Estimates, from a fitted model

Cd1.45In0.99Fe0.11Sn0.45O4    ML-estimated effective electron mass    0.23 free electron masses